Machine-learning estimates, not calculations

According to ML-estimated r2SCAN+rVV10, Mg(0001)/Ti-terminated Ti₃SiC₂(0001) (remark: this method has passed no lab check, and failed one on pairs that react) has an interfacial cleavage energy of 2.58 J/m^2. According to ML-estimated r2SCAN+rVV10, HfW₂(111) (Fd3̄m) on Lu(0001) (P6₃/mmc) has a work of separation (WoS) of 4.17 J/m^2. At the ML-estimated r2SCAN+rVV10 level, SrHg(100) (Pm3̄m) on TiN(100) (Fm3̄m) shows a work of separation (WoS) of 1.04 J/m^2. According to ML-estimated r2SCAN+rVV10, Imma BaAg2(011) on P4/mbm V3B2(100) has a work of separation (WoS) of 2.13 J/m^2. At the ML-estimated r2SCAN+rVV10 level, Ti₃AlC₂(0001) (P6₃/mmc) on CaSnF₆(112̄0) (R3̄) (remark: this method failed a lab check: work of separation) shows a work of separation (WoS) of 3.5 J/m^2. According to ML-estimated r2SCAN+rVV10, Hf₂Si(101) (I4/mcm) on AgScO₂(011̄2) (R3̄m) (remark: this method failed a lab check: work of separation) has a work of separation (WoS) of 2.31 J/m^2. At the ML-estimated r2SCAN+rVV10 level, Ta₅Si₃(211) (I4/mcm) on Ni(100) (Fm3̄m) shows a work of separation (WoS) of 4.77 J/m^2. According to ML-estimated r2SCAN+rVV10, P6/mmm SrPd5(11-21) on P6/mmm YSi2(10-11) has a work of separation (WoS) of 3.12 J/m^2. According to ML-estimated r2SCAN+rVV10, Li(110)/BaO(001) (remark: this method failed a lab check: a work of adhesion's change between two substrates) has an interfacial cleavage energy of 0.81 J/m^2. According to ML-estimated r2SCAN+rVV10, YMg(110) (Pm3̄m) on Y₂MoO₆(110) (C2/c) (remark: this method failed a lab check: work of separation) has a work of separation (WoS) of 2.58 J/m^2. According to ML-estimated r2SCAN+rVV10, P21/c Ca3WO6(10-1) on Pnma PrScO3(001) has a work of separation (WoS) of 2.75 J/m^2. According to ML-estimated r2SCAN+rVV10, Cr(100) (Im3̄m) on RuAl(100) (Pm3̄m) has a work of separation (WoS) of 7.44 J/m^2. At the ML-estimated r2SCAN+rVV10 level, PdTe(101̄1) (P6₃/mmc) on RbLuSe₂(112̄0) (R3̄m) (remark: this method failed a lab check: work of separation) shows a work of separation (WoS) of 0.78 J/m^2. According to ML-estimated r2SCAN+rVV10, SrMoO₄(101) (I4₁/a) on AlInN₂(010) (Pmc2₁) [wurtzite (10-10)] has a work of separation (WoS) of 0.88 J/m^2. According to ML-estimated r2SCAN+rVV10, Os(0001)/Ta₂Si(101) (remark: this method has passed no lab check, and failed one on pairs that react) has an interfacial cleavage energy of 5.42 J/m^2. According to ML-estimated r2SCAN+rVV10, V(110) (Im3̄m) on NbIr(101) (P4/mmm) has a work of separation (WoS) of 5.48 J/m^2.